compound & method & remark & result \\
\hline
Ba₀.₅Sr₀.₅Sn₀.₂₅Ti₀.₇₅O₃/BaHfₓSn₁₋ₓO₃ (x = 0.75) heterojunction on a (001) SrTiO₃ substrate & an ML model of a dielectric-dependent hybrid+SOC & this method failed a lab check & electron barrier from Ba₀.₅Sr₀.₅Sn₀.₂₅Ti₀.₇₅O₃ into BaHf₀.₇₅Sn₀.₂₅O₃ 2.26 eV \\
BaₓPb₁₋ₓSnO₃ (x = 0.5)/BaₓPb₁₋ₓTiO₃ (x = 0.5) heterojunction on a (001) KTaO₃ substrate & an ML model of a dielectric-dependent hybrid+SOC & this method failed a lab check & electron barrier from Ba₀.₅Pb₀.₅SnO₃ into Ba₀.₅Pb₀.₅TiO₃ 0.04 eV \\
BaZrₓTi₁₋ₓO₃ (x = 0.75)/BaSnO₃ heterojunction on a (001) Ca₀.₅Pb₀.₅HfO₃ substrate & an ML model of a dielectric-dependent hybrid+SOC & this method failed a lab check & electron barrier from BaZr₀.₇₅Ti₀.₂₅O₃ into BaSnO₃ -1.30 eV \\
Sr₀.₅Pb₀.₅Zr₀.₂₅Sn₀.₇₅O₃/SrₓPb₁₋ₓZrO₃ (x = 0.5) heterojunction on a (001) LaScO₃ substrate & an ML model of a dielectric-dependent hybrid+SOC & this method failed a lab check & electron barrier from Sr₀.₅Pb₀.₅Zr₀.₂₅Sn₀.₇₅O₃ into Sr₀.₅Pb₀.₅ZrO₃ 0.28 eV \\
Ba₀.₅Sr₀.₅Sn₀.₅Ti₀.₅O₃/La₀.₅Bi₀.₅In₀.₅Lu₀.₅O₃ heterojunction on a (001) BiLuO₃ substrate & an ML model of a dielectric-dependent hybrid+SOC & this method failed a lab check & electron barrier from Ba₀.₅Sr₀.₅Sn₀.₅Ti₀.₅O₃ into La₀.₅Bi₀.₅In₀.₅Lu₀.₅O₃ 0.29 eV \\
PbZrₓSn₁₋ₓO₃ (x = 0.75)/LaₓY₁₋ₓScO₃ (x = 0.5) heterojunction on a (001) BaTiO₃ substrate & an ML model of a dielectric-dependent hybrid+SOC & this method failed a lab check & electron barrier from PbZr₀.₇₅Sn₀.₂₅O₃ into La₀.₅Y₀.₅ScO₃ 2.46 eV \\
β-(AlₓGa₁₋ₓ)₂O₃ (x = 0.375)/β-(AlₓGa₁₋ₓ)₂O₃ (x = 0.75) heterojunction on a (001) β-Al₁.₂₅Ga₀.₇₅O₃ substrate & an ML model of a dielectric-dependent hybrid+SOC & this method failed a lab check & electron barrier from β-Al₀.₇₅Ga₁.₂₅O₃ into β-Al₁.₅Ga₀.₅O₃ 0.71 eV \\
LaₓBi₁₋ₓScO₃ (x = 0.5)/BiScₓIn₁₋ₓO₃ (x = 0.25) heterojunction on a (001) BaTiO₃ substrate & an ML model of a dielectric-dependent hybrid+SOC & this method failed a lab check & electron barrier from La₀.₅Bi₀.₅ScO₃ into BiSc₀.₂₅In₀.₇₅O₃ -0.13 eV \\
β-Al0.25Ga1.75O3/β-Ga2O3 on β-Al0.75In0.5Ga0.75O3(−201) & an ML model of a dielectric-dependent hybrid+SOC & this method failed a lab check & electron barrier from β-Al₀.₂₅Ga₁.₇₅O₃ into β-Ga₂O₃ -0.16 eV \\
LaInO3/BiAl0.25Sc0.75O3 on NdScO3(001) & an ML model of a dielectric-dependent hybrid+SOC & this method failed a lab check & electron barrier from LaInO₃ into BiAl₀.₂₅Sc₀.₇₅O₃ -0.95 eV \\
SrₓCa₁₋ₓSnO₃ (x = 0.5)/KTaₓNb₁₋ₓO₃ (x = 0.5) heterojunction on a (001) Sr₀.₅Ca₀.₅SnO₃ substrate & an ML model of a dielectric-dependent hybrid+SOC & this method failed a lab check & electron barrier from Sr₀.₅Ca₀.₅SnO₃ into KTa₀.₅Nb₀.₅O₃ -0.73 eV \\
KNbO₃/NaTaₓSb₁₋ₓO₃ (x = 0.5) heterojunction on a (001) AgNbO₃ substrate & an ML model of a dielectric-dependent hybrid+SOC & this method failed a lab check & electron barrier from KNbO₃ into NaTa₀.₅Sb₀.₅O₃ 1.68 eV \\
YInO3/Ba0.5Sr0.5TiO3 on KNbO3(001) & an ML model of a dielectric-dependent hybrid+SOC & this method failed a lab check & electron barrier from YInO₃ into Ba₀.₅Sr₀.₅TiO₃ -1.41 eV \\
β-(AlₓGa₁₋ₓ)₂O₃ (x = 0.375)/β-Al₁.₂₅In₀.₂₅Ga₀.₅O₃ heterojunction on a (010) β-AlGaO₃ substrate & an ML model of a dielectric-dependent hybrid+SOC & this method failed a lab check & electron barrier from β-Al₀.₇₅Ga₁.₂₅O₃ into β-Al₁.₂₅In₀.₂₅Ga₀.₅O₃ -0.09 eV \\
PbZrₓTi₁₋ₓO₃ (x = 0.25)/BaHfₓTi₁₋ₓO₃ (x = 0.5) heterojunction on a (001) GdScO₃ substrate & an ML model of a dielectric-dependent hybrid+SOC & this method failed a lab check & electron barrier from PbZr₀.₂₅Ti₀.₇₅O₃ into BaHf₀.₅Ti₀.₅O₃ 0.73 eV \\
β-(AlₓGa₁₋ₓ)₂O₃ (x = 0.75)/β-(InₓGa₁₋ₓ)₂O₃ (x = 0.125) heterojunction on a (010) β-Al₀.₅Ga₁.₅O₃ substrate & an ML model of a dielectric-dependent hybrid+SOC & this method failed a lab check & electron barrier from β-Al₁.₅Ga₀.₅O₃ into β-In₀.₂₅Ga₁.₇₅O₃ -1.78 eV \\